According to ML-hybrid DFT (HSE06), Ba₇Zn₆B₁₆H₂O₃₈ (P2₁2₁2₁) has an estimated energy band gap of 5.81 eV.
According to an ML model of a dielectric-dependent hybrid + spin-orbit coupling, the PbZrO₃/Ba₀.₅Pb₀.₅Hf₀.₂₅Ti₀.₇₅O₃ heterojunction (substrate: LaGaO₃(001)) (remark: this method failed a lab check) has a conduction-band edge of the second layer above that of the first layer of -0.82 eV.
At the ML-DFT (r2SCAN) level, Mg₃Zn(O₂)₄(01-12) (R-3) shows an ionization potential (IP) of 5.50 eV.
According to ML-DFT (r2SCAN), Rb₂GeBr₄ (P4₂/m) has an estimated energy band gap of 3.24 eV.
According to ML-hybrid DFT (HSE06), the point defect Mg_Lu in olivine-type lithium lutetium orthosilicate (remark: further charges may be stable) has an acceptor ionization energy (−1/0) of 0.78 eV.
According to ML-r2SCAN+rVV10 with HSE06 band edges, tetragonal GeO₂(100) with an AgAlTe₂(101) overlayer has a valence-band edge of the film above that of the substrate of 3.57 eV.
At the ML-hybrid DFT (HSE06) level, the point defect Hfᵢ in Hf₇RuO₁₆ (P1) (remark: further charges may be stable) shows a (0/+1) charge transition level above the VBM of 2.32 eV.
At the ML-r2SCAN with HSE06 band edges level, V3Ge on BeTe(001) (remark: this method failed a lab check) shows a Schottky barrier height for electrons of 2.06 eV.
At the ML-r2SCAN+rVV10 level, the neutral point defect Va_Te in NiTiTe₄ (P2/m) (tellurium-rich environment) shows an E_form of 1.12 eV.
According to ML-r2SCAN+rVV10 with HSE06 band edges, P-3m1 Ta2C(0001) on Fm-3m NaBr(100) (remark: this method failed a lab check) has a Schottky barrier height for electrons of 0.84 eV.
At the ML-r2SCAN+rVV10 with HSE06 band edges level, the W(110)–1L-PbI₂ interface (remark: this method failed a lab check) shows a Schottky barrier height for electrons of 1.06 eV.
At the ML-DFT (r2SCAN) level, HoScS₃ (Pnma) shows an ion-clamped dielectric constant of 7.17.
According to ML-DFT (r2SCAN), BaPt₂SnAs (P2₁/m) has a room-temperature resistivity of 38.9 μΩ·cm.
At the ML-DFT (r2SCAN) level, the neutral point defect Va_Pt in FeSiPt₂ (P4/mmm) (platinum-rich environment) shows an E_form of 1.58 eV.
At the ML-hybrid DFT (HSE06) level, BaSrCaTeO₆ (F-43m) shows a static relative permittivity of 21.4.
According to ML-DFT (r2SCAN), Zn/Rh site exchange in Rh₃Zn₇ (Im-3m) (charge: 0) has a swap energy ΔE_swap for two nearby atoms of 1.03 eV.
At the ML-DFT (r2SCAN) level, V3AlH3 (Pm-3n) shows an E_f of -0.25 eV/atom.
At the ML-DFT (r2SCAN) level, Ca7U2Be3As3H19 (Iba2) shows a CBM effective mass of 2.76 m_0.
At the ML-DFT (r2SCAN) level, Cu₄FeIn₃Te₈ (P-4) shows a bulk modulus K of 49.7 GPa.
At the ML-r2SCAN+rVV10 level, KSnS₃(010) (P-1) shows an ionization potential (IP) of 5.01 eV.
According to ML-DFT (r2SCAN), MnCoB(013) (Pmma) has an E_surf of 2.66 J/m².
According to ML-DFT (r2SCAN), a neutral Pt vacancy in LaPtTi (P-62m) (Pt-rich) has an E_form of 3.55 eV.
According to ML-DFT (r2SCAN), amorphous Ta48Si28Sc24 oxide (remark: a learned potential made the glass) has an estimated E_gap (incl. tail states) of 3.86 eV.
According to ML-DFT (r2SCAN), BiSbS4 (P-1) has an isotope-pure κ_ph at T = 300 K, averaged over directions (BTE, r2SCAN) of 1.02 W/mK.
At the ML-DFT (r2SCAN) level, Ac3Dy9Nb4O28 (P-1) shows a CBM effective mass of 6.8 m_0.
According to ML-r2SCAN+rVV10 with HSE06 band edges, Ca₄As₂O(101) with a Sb₂Se₃(100) overlayer has a valence-band edge of the film above that of the substrate of -0.76 eV.
According to ML-r2SCAN+rVV10, 85.7SiO₂·14.3Ga₂O₃ glass (remark: a learned potential made the glass) has an E_form of -2.71 eV/atom.
According to ML-DFT (r2SCAN), the (110) surface of CoIr8 (I4/mmm) has a work function φ of 5.23 eV.
According to ML-DFT (r2SCAN), La₇BiO₁₂ (R-3) has a static relative permittivity of 23.3.
According to ML-DFT (r2SCAN), Zr₅B₄ (Pnma) has a bulk modulus K of 152 GPa.
According to ML-hybrid DFT (HSE06), CaCdF4 (I41/amd) has an estimated energy band gap of 6.64 eV.
According to ML-DFT (r2SCAN), ZnHg₃Te₄ (P-43m) has a bulk modulus K of 42.1 GPa.